Estimates, from a fitted model

# ML-estimated low-frequency dielectric constant; ML-estimated formation enthalpy [eV per atom]; ML-estimated Young's modulus [GPa]; ML-estimated compression modulus [GPa]; ML-estimated band gap energy [eV]
HoSiNbO6 17, -3.33, 188, 156, 4.24
Zr3Ti2(BaO3)5 90, -3.58, 253, 153, 3.40
VCO3 7.9, -1.98, 158, 131, 2.10
RbCuPH2O5 6.1, -1.78, 53, 36.8, 3.18
FeH2C2O6 5.9, -1.38, 67, 52, 3.63
zirconium palladium oxide (ZrPdO4) 17, -2.10, 228, 210, 1.87
Ni3Nb2MgO9 15, -2.29, 206, 173, 2.83
Cu3NdTa3O12 33, -2.49, 217, 164, 2.13